Approximate values from a learned model for known or invented materials (not first-principles results):

KTaxNb1−xO3 (x = 0.25)/BiAlxSc1−xO3 (x = 0.25) interface on KTaO3(001) | an ML model of a dielectric-dependent hybrid + SOC (remark: this method failed a lab check) | conduction band step from KTa₀.₂₅Nb₀.₇₅O₃ to BiAl₀.₂₅Sc₀.₇₅O₃ 1.12 eV
KₓAg₁₋ₓTaO₃ (x = 0.5)/SrₓPb₁₋ₓTiO₃ (x = 0.5) grown on GdScO₃(001) | an ML model of a dielectric-dependent hybrid + SOC (remark: this method failed a lab check) | conduction band step from K₀.₅Ag₀.₅TaO₃ to Sr₀.₅Pb₀.₅TiO₃ -0.16 eV
yttrium scandate/lead metagermanate grown on LaGaO₃(001) | an ML model of a dielectric-dependent hybrid + SOC (remark: this method failed a lab check) | conduction band step from YScO₃ to PbGeO₃ -4.04 eV
YGaO₃/lanthanum gallate grown on SrTiO₃(001) | an ML model of a dielectric-dependent hybrid + SOC (remark: this method failed a lab check) | conduction band step from YGaO₃ to LaGaO₃ -0.13 eV
β-(AlₓGa₁₋ₓ)₂O₃ (x = 0.625)/β-(AlₓGa₁₋ₓ)₂O₃ (x = 0.25) grown on β-Al₀.₂₅Ga₁.₇₅O₃(010) | an ML model of a dielectric-dependent hybrid + SOC (remark: this method failed a lab check) | conduction band step from β-Al₁.₂₅Ga₀.₇₅O₃ to β-Al₀.₅Ga₁.₅O₃ -0.83 eV
sodium niobate/lead titanate grown on PrScO₃(001) | an ML model of a dielectric-dependent hybrid + SOC (remark: this method failed a lab check) | conduction band step from NaNbO₃ to PbTiO₃ 0.20 eV
strontium stannate/sodium tantalate grown on SrTiO₃(001) | an ML model of a dielectric-dependent hybrid + SOC (remark: this method failed a lab check) | conduction band step from SrSnO₃ to NaTaO₃ 0.01 eV
calcium stannate/K₀.₅Ag₀.₅Nb₀.₇₅Sb₀.₂₅O₃ grown on BaSn₀.₅Ti₀.₅O₃(001) | an ML model of a dielectric-dependent hybrid + SOC (remark: this method failed a lab check) | conduction band step from CaSnO₃ to K₀.₅Ag₀.₅Nb₀.₇₅Sb₀.₂₅O₃ -0.86 eV
potassium tantalate/BaₓSr₁₋ₓGeO₃ (x = 0.5) grown on NdScO₃(001) | an ML model of a dielectric-dependent hybrid + SOC (remark: this method failed a lab check) | conduction band step from KTaO₃ to Ba₀.₅Sr₀.₅GeO₃ -1.74 eV
potassium tantalate/SrHfₓSn₁₋ₓO₃ (x = 0.5) grown on SrTiO₃(001) | an ML model of a dielectric-dependent hybrid + SOC (remark: this method failed a lab check) | conduction band step from KTaO₃ to SrHf₀.₅Sn₀.₅O₃ 2.84 eV
potassium tantalate/KₓAg₁₋ₓNbO₃ (x = 0.5) grown on SrTiO₃(001) | an ML model of a dielectric-dependent hybrid + SOC (remark: this method failed a lab check) | conduction band step from KTaO₃ to K₀.₅Ag₀.₅NbO₃ -0.58 eV
β-Al0.25Ga1.75O3/β-Al0.5In1.5O3 on β-Ga2O3(−201) | an ML model of a dielectric-dependent hybrid + SOC (remark: this method failed a lab check) | conduction band step from β-Al₀.₂₅Ga₁.₇₅O₃ to β-Al₀.₅In₁.₅O₃ -0.52 eV
potassium tantalate/La₀.₅Y₀.₅Sc₀.₅Lu₀.₅O₃ grown on CaZr₀.₅Ge₀.₅O₃(001) | an ML model of a dielectric-dependent hybrid + SOC (remark: this method failed a lab check) | conduction band step from KTaO₃ to La₀.₅Y₀.₅Sc₀.₅Lu₀.₅O₃ 3.16 eV
β-Al1.5In0.25Ga0.25O3/β-AlGaO3 on β-AlGaO3(−201) | an ML model of a dielectric-dependent hybrid + SOC (remark: this method failed a lab check) | conduction band step from β-Al₁.₅In₀.₂₅Ga₀.₂₅O₃ to β-AlGaO₃ -0.12 eV
potassium niobate/LaScₓY₁₋ₓO₃ (x = 0.5) grown on PbZr₀.₂₅Sn₀.₇₅O₃(001) | an ML model of a dielectric-dependent hybrid + SOC (remark: this method failed a lab check) | conduction band step from KNbO₃ to LaSc₀.₅Y₀.₅O₃ 3.45 eV
BaₓSr₁₋ₓZrO₃ (x = 0.5)/strontium stannate grown on Y₀.₅Bi₀.₅Sc₀.₅Lu₀.₅O₃(001) | an ML model of a dielectric-dependent hybrid + SOC (remark: this method failed a lab check) | conduction band step from Ba₀.₅Sr₀.₅ZrO₃ to SrSnO₃ -1.47 eV